{"compound": "non-crystalline Se0.5Ge0.21Te0.17Si0.12", "method": "ML-r2SCAN+D3", "remark": "a learned potential made the glass", "ΔE_form [eV atom⁻¹]": -0.19}
{"compound": "non-crystalline Si0.73Sr0.27O1.73", "method": "ML-r2SCAN", "remark": "a learned potential made the glass", "ΔE_form [eV atom⁻¹]": -3.03}
{"compound": "non-crystalline Se0.67As0.23S0.1", "method": "ML-r2SCAN+D3", "remark": "a learned potential made the glass", "ΔE_form [eV atom⁻¹]": 0.03}
{"compound": "amorphous Al67Y33 oxide", "method": "ML-r2SCAN", "remark": "a learned potential made the glass", "ΔE_form [eV atom⁻¹]": -3.35}
{"compound": "non-crystalline S0.85Ge0.09Mg0.06", "method": "ML-r2SCAN+D3", "remark": "a learned potential made the glass", "ΔE_form [eV atom⁻¹]": -0.14}
{"compound": "amorphous As33Ge9S30Se28", "method": "ML-r2SCAN+D3", "remark": "a learned potential made the glass", "ΔE_form [eV atom⁻¹]": -0.09}
{"compound": "non-crystalline Se0.68As0.24Sb0.08", "method": "ML-r2SCAN+D3", "remark": "a learned potential made the glass", "ΔE_form [eV atom⁻¹]": -0.03}
{"compound": "non-crystalline Te0.67As0.26Ge0.07", "method": "ML-r2SCAN+D3", "remark": "a learned potential made the glass", "ΔE_form [eV atom⁻¹]": 0.11}
{"compound": "non-crystalline Se0.71S0.19Si0.1", "method": "ML-r2SCAN+D3", "remark": "a learned potential made the glass", "ΔE_form [eV atom⁻¹]": -0.07}
{"compound": "amorphous Si52Al48 oxynitride with 24% N", "method": "ML-r2SCAN", "remark": "a learned potential made the glass", "ΔE_form [eV atom⁻¹]": -2.49}
{"compound": "non-crystalline Se0.7Sb0.18As0.12", "method": "ML-r2SCAN+D3", "remark": "a learned potential made the glass", "ΔE_form [eV atom⁻¹]": -0.05}
{"compound": "non-crystalline silicon strontium titanium oxynitride (Si0.5Sr0.46Ti0.04O0.99N0.366)", "method": "ML-r2SCAN", "remark": "a learned potential made the glass", "ΔE_form [eV atom⁻¹]": -2.62}
{"compound": "non-crystalline aluminum silicon oxynitride (Al0.62Si0.38O0.917N0.516)", "method": "ML-r2SCAN", "remark": "a learned potential made the glass", "ΔE_form [eV atom⁻¹]": -2.30}
{"compound": "non-crystalline Ga0.68Se0.19Si0.13", "method": "ML-r2SCAN+D3", "remark": "a learned potential made the glass", "ΔE_form [eV atom⁻¹]": -0.37}
{"compound": "amorphous Ge17Sb15Te68", "method": "ML-r2SCAN+D3", "remark": "a learned potential made the glass", "ΔE_form [eV atom⁻¹]": 0.04}
{"compound": "non-crystalline Se0.89Ga0.06Si0.05", "method": "ML-r2SCAN+D3", "remark": "a learned potential made the glass", "ΔE_form [eV atom⁻¹]": -0.07}
{"compound": "non-crystalline Te0.52Se0.37Sb0.11", "method": "ML-r2SCAN+D3", "remark": "a learned potential made the glass", "ΔE_form [eV atom⁻¹]": 0.05}
{"compound": "non-crystalline Si0.46Sr0.45Ti0.09O1.55", "method": "ML-r2SCAN", "remark": "a learned potential made the glass", "ΔE_form [eV atom⁻¹]": -3.18}
{"compound": "non-crystalline As-Se (40 at.% Se, balance As)", "method": "ML-r2SCAN+D3", "remark": "a learned potential made the glass", "ΔE_form [eV atom⁻¹]": 0.04}
{"compound": "amorphous Ge18Al12Ga6Se52Te12", "method": "ML-r2SCAN+D3", "remark": "a learned potential made the glass", "ΔE_form [eV atom⁻¹]": -0.38}
{"compound": "non-crystalline Te0.73Ge0.21Sb0.06", "method": "ML-r2SCAN+D3", "remark": "a learned potential made the glass", "ΔE_form [eV atom⁻¹]": 0.07}
{"compound": "non-crystalline Ga0.45Se0.39Sb0.11S0.05", "method": "ML-r2SCAN+D3", "remark": "a learned potential made the glass", "ΔE_form [eV atom⁻¹]": -0.49}
{"compound": "non-crystalline S0.74Ge0.26", "method": "ML-r2SCAN+D3", "remark": "a learned potential made the glass", "ΔE_form [eV atom⁻¹]": -0.19}
{"compound": "non-crystalline silicon titanium aluminum oxynitride (Si0.92Ti0.04Al0.04O1.644N0.224)", "method": "ML-r2SCAN", "remark": "a learned potential made the glass", "ΔE_form [eV atom⁻¹]": -2.66}
{"compound": "amorphous As57Al33Ta10 oxide", "method": "ML-r2SCAN", "remark": "a learned potential made the glass", "ΔE_form [eV atom⁻¹]": -2.42}
{"compound": "non-crystalline P0.75Y0.25O2.25", "method": "ML-r2SCAN", "remark": "a learned potential made the glass", "ΔE_form [eV atom⁻¹]": -2.81}
{"compound": "non-crystalline germanium magnesium yttrium oxynitride (Ge0.52Mg0.29Y0.19O0.876N0.493)", "method": "ML-r2SCAN", "remark": "a learned potential made the glass", "ΔE_form [eV atom⁻¹]": -2.01}
{"compound": "non-crystalline Sc0.39Si0.32Mg0.29O1.51", "method": "ML-r2SCAN", "remark": "a learned potential made the glass", "ΔE_form [eV atom⁻¹]": -3.22}
{"compound": "non-crystalline S0.42Te0.32Sb0.14Se0.12", "method": "ML-r2SCAN+D3", "remark": "a learned potential made the glass", "ΔE_form [eV atom⁻¹]": 0.01}
{"compound": "non-crystalline silicon aluminum titanium oxynitride (Si0.6Al0.36Ti0.04O1.027N0.529)", "method": "ML-r2SCAN", "remark": "a learned potential made the glass", "ΔE_form [eV atom⁻¹]": -2.28}
{"compound": "non-crystalline silicon lanthanum oxynitride (Si0.57La0.43O0.892N0.595)", "method": "ML-r2SCAN", "remark": "a learned potential made the glass", "ΔE_form [eV atom⁻¹]": -2.51}
{"compound": "amorphous Si57Sc27Ta16 oxide", "method": "ML-r2SCAN", "remark": "a learned potential made the glass", "ΔE_form [eV atom⁻¹]": -3.10}